1. cubic thallium hexachloroplatinate (100) with a cubic zinc selenide (110) overlayer: ML-r2SCAN+rVV10 with HSE06 band edges VBO (ZnSe − Tl₂PtCl₆) 1.21 eV